Estimated by a model fitted to DFT

According to ML-estimated r²SCAN+rVV10, Nb₅Se₄(110) grown on Sr₃SnO(110) has a work of separation of 1.03 J/m². According to ML-estimated r²SCAN+rVV10, PtSe₂(0001) grown on NiSb(0001) has a work of separation of 2.08 J/m². According to ML-estimated r²SCAN+rVV10, Pd(111) grown on CaCd₂As₂(0001) (remark: this method failed a lab check: work of separation) has a work of separation of 2.1 J/m². At the ML-estimated r²SCAN+rVV10 level, I4/mmm In(110) on P-3m1 CaMg2As2(0001) (remark: this method failed a lab check: work of separation) shows a work of separation of 0.68 J/m². At the ML-estimated r²SCAN+rVV10 level, PtIn₂(111) grown on Cu₂SnS₃(010) (remark: this method failed a lab check: work of separation) shows a work of separation of 1.15 J/m². According to ML-estimated r²SCAN+rVV10, P63/mmc Nb2GaC(0001) on P6/mmm SrPd5(10-10) has a work of separation of 4.83 J/m². At the ML-estimated r²SCAN+rVV10 level, R-3m MoB2(10-11) on P63/mmc NbSe2(0001) shows a work of separation of 2.04 J/m². According to ML-estimated r²SCAN+rVV10, Ir(100) grown on LiF(100) (remark: this method failed a lab check: work of separation) has a work of separation of 0.49 J/m². At the ML-estimated r²SCAN+rVV10 level, Al(111) grown on Y₂C(0001) shows a work of separation of 2.42 J/m². According to ML-estimated r²SCAN+rVV10, Fm-3m PtIn2(110) on Immm Nb3B4(001) has a work of separation of 3.01 J/m². At the ML-estimated r²SCAN+rVV10 level, Ti₅Te₄(110) grown on Th(111) shows a work of separation of 1.66 J/m². According to ML-estimated r²SCAN+rVV10, V₃B₂(100) grown on Au(110) has a work of separation of 3.7 J/m². According to ML-estimated r²SCAN+rVV10, Mg₃Sb₂(101̄1) grown on InSe(0001) [P6̄m2] has a work of separation of 0.29 J/m². At the ML-estimated r²SCAN+rVV10 level, Fddd TiSi2(001) on P63/mmc MnSb(10-11) shows a work of separation of 2.25 J/m². According to ML-estimated r²SCAN+rVV10, ThSe(100) grown on Co₂AlSi₂(011̄1) has a work of separation of 2.09 J/m². At the ML-estimated r²SCAN+rVV10 level, Pnma Nb2C(100) on Fm-3m NbN(100) shows a work of separation of 3.08 J/m². According to ML-estimated r²SCAN+rVV10, NbB₂(101̄1) grown on cubic CdSe(110) (remark: this method failed a lab check: work of separation) has a work of separation of 0.93 J/m². According to ML-estimated r²SCAN+rVV10, RuAl(110) grown on ZrB₂(0001) has a work of separation of 4.96 J/m². At the ML-estimated r²SCAN+rVV10 level, ZrTe₃(001) grown on Bi₂Al₄O₉(010) (remark: this method failed a lab check: work of separation) shows a work of separation of 0.2 J/m². According to ML-estimated r²SCAN+rVV10, I-4 ZnGa2Se4(100) on P21/m HfSe3(001) has a work of separation of 0.18 J/m². At the ML-estimated r²SCAN+rVV10 level, Ca₃PN(110) grown on AgInTe₂(110) shows a work of separation of 1.23 J/m². According to ML-estimated r²SCAN+rVV10, Ce(001) on ReB2(10−10) (rhenium diboride structure) (remark: this method has passed no lab check, and failed one on pairs that react) has a work of separation of 4.09 J/m². At the ML-estimated r²SCAN+rVV10 level, Zn(0001) bonded to Sr₂TiO₄(001) (remark: this method failed a lab check: a work of adhesion's change between two substrates) shows a work of separation of 0.8 J/m². According to ML-estimated r²SCAN+rVV10, Ti₄O₅(001) grown on VB₂(101̄2) has a work of separation of 3.74 J/m².